Machine-learning estimates, not calculations

We ran ML-predicted r2SCAN+rVV10 on fluorite-type DyH2(111)/rosiaite-type PbSb2O6(11-20) (remark: this method failed a lab check: work of separation) and found that its work of separation (WoS) is 2.87 J/m^2.
We ran ML-predicted r2SCAN+rVV10 on hexagonal TaSi2(0001)/tetragonal NbAs(001) and found that its work of separation (WoS) is 4.96 J/m^2.